R3̄m PdCoO₂(011̄2) contact on I4̄2d AgGaTe₂(110) by ML-r2SCAN+rVV10 with HSE06 band edges (remark: this method failed a lab check) -> n-type SBH 0.50 eV
Cl₈Li₂PaRe [P2/m, monoclinic] by ML-r2SCAN+rVV10 -> m_e* 14.6 m_e
La2NS [P63/mmc], (10-10) surface by ML-r2SCAN -> E_vac − E_F 2.42 eV
amorphous Se54Y33Zr13 oxide by ML-r2SCAN (remark: a learned potential made the glass) -> energy of formation per atom -2.40 eV per atom
β-Al₀.₅In₀.₂₅Ga₁.₂₅O₃/β-AlₓIn₁₋ₓGaO₃ (x = 0.5) interface, pseudomorphic on β-Al₀.₇₅Ga₁.₂₅O₃(010) by an ML model of a dielectric-dependent hybrid with spin–orbit coupling (remark: this method failed a lab check) -> valence band offset of β-Al₀.₅In₀.₂₅Ga₁.₂₅O₃ with respect to β-Al₀.₅In₀.₅GaO₃ -0.13 eV
Al₃Pd [P6₃/mmc, hexagonal], (0001) facet by ML-r2SCAN -> E_surf 1.02 J/m^2
GePd₂Y [Pnma, orthorhombic], (010) facet by ML-RPBE -> adsorption energy of atomic carbon at the GGA-RPBE level 2.85 eV
bilayer TaNi3 by ML-r2SCAN+rVV10 (remark: this method failed a lab check) -> work of separation W_sep 0.389 J/m^2
ScAl3N4 [Pm] by ML-r2SCAN+rVV10 -> incompressibility 191 GPa
RbErPdO3 [C2/m] by ML-r2SCAN -> hole effective mass 2.90 m_e
In2O3 [C2221], (310) surface by ML-r2SCAN -> ionisation energy 6.34 eV
AlCuS₇Si₂Sr [P3₁, trigonal], aluminum-site vacancy by ML-HSE06 (remark: further charges may be stable) -> acceptor level (0/-) above E_v 0.66 eV
GaAs₁₋ₓPₓ (x = 0.8125)/AlₓGa₁₋ₓP (x = 0.25) interface, pseudomorphic on Al₀.₉₃₇₅Ga₀.₀₆₂₅As(001) by ML-HSE06 with spin–orbit coupling (remark: this method failed a lab check) -> valence band offset of GaAs₀.₁₈₇₅P₀.₈₁₂₅ with respect to Al₀.₂₅Ga₀.₇₅P 0.21 eV
Ti2NbSnC [Cmcm] by ML-r2SCAN -> plasma energy 3.30 eV
LaScO3 [Pnma] by ML-r2SCAN -> orientation-averaged linear expansion coefficient α(300 K) 7.6 ppm/°C
In₆Sb₁₀Se₁₅TeTl₂ [P3̄m1, trigonal], neutral antimony-site vacancy, Sb-rich by ML-r2SCAN+rVV10 -> E_form 0.71 eV